Surrogate-model predictions

crystal & space group & system & functional & remark & result \\
\hline
bixbyite Y2O3 & - & Sc_Y-Si_O complex & ML-HSE06 & shallow levels aren't counted & thermodynamic charge transition level (+4/+2) from the valence band 2.59 eV \\
alpha-quartz SiO2 & - & Li on Si's site next to interstitial H & ML-estimated HSE06 & shallow levels aren't counted & CBM-referenced depth of ε(-1/-2) 4.06 eV \\
SiC & - & Co_i, q = +2, 4H & surrogate r2SCAN & - & kinetic barrier to long-range diffusion 2.25 eV \\
C & Fd-3m & I_C–V_C pair in the +1 charge state, diamond-cubic & surrogate r2SCAN & - & migration barrier 10.46 eV \\
α-Al2O3 & - & complex of a Re_Al substitution and interstitial Mn & ML-HSE06 & shallow levels aren't counted & transition level above valence band (0/-1) 6.3 eV \\
HfZrO4 & Pc & Mg occupying one Zr site immediately neighbouring one Mg atom in place of a host Hf atom, an ordered alloy & ML-predicted HSE06 & - & binding energy (positive if they attract) (Mg_Hf(-2) + Mg_Zr(-2) → Mg_Hf–Mg_Zr(-4)) -0.52 eV \\
HfO2 & Pca21 & complex of a Ba atom occupying a Hf site and P on the O site & ML-HSE06 & - & pair binding energy at total charge +5 3.94 eV \\
crystalline InGaZnO4, with Ga and Zn ordered in rows & - & Ag substituting for Zn with Al at a site normally held by In as its nearest neighbour & ML-predicted HSE06 & - & stabilization energy of the pair in Ag_Zn(+1) + Al_In(0) → Ag_Zn–Al_In(+1) 0.24 eV \\
wurtzite GaN & - & interstitial F next to interstitial Li & ML-estimated HSE06 & - & neutral-state association energy 3.43 eV \\
zinc-blende GaAs & - & interstitial Na beside an As_Ga substitution & ML-estimated HSE06 & shallow levels aren't counted & +1/-1 thermodynamic level (from VBM) 1.32 eV \\
h-BN & P63/mmc & extra Ni atom between lattice sites directly beside Mn at a site normally held by B & ML-estimated HSE06 & - & reaction energy gain for Mn_B(+1) + Ni_i(+1) → Mn_B–Ni_i(+2) 0.53 eV \\
monoclinic Ga2O3 & - & Si on Ga's site next to Ta on Ga's site & surrogate HSE06 & - & pair binding energy at total charge +3 -0.51 eV \\
ZnSe & - & +4 state of mobile interstitial Sn, zinc-blende & ML-predicted r2SCAN & - & kinetic barrier to long-range diffusion 1.64 eV \\
WS2 & - & interstitially diffusing Sn in charge state +2, bulk 2H & ML-estimated r2SCAN & - & migration enthalpy 1.44 eV \\
anatase TiO2 & - & Mg on Ti's site next to P on O's site & ML-estimated HSE06 & shallow levels aren't counted & (+1/-3) level measured from the valence band maximum 2.96 eV \\
zinc-blende GaP & - & nearest-neighbor pair of an extra, interstitial oxygen atom and sulfur on the phosphorus site & estimated HSE06 & - & binding energy (Fermi level at mid-gap) 0.16 eV \\